ML-r2SCAN meta-GGA predicts that Zr₂(CN₂)N₂ (space group #194) (temperature: 300 K) has a phonon thermal conductivity of the isotopically pure crystal of 5 W/mK.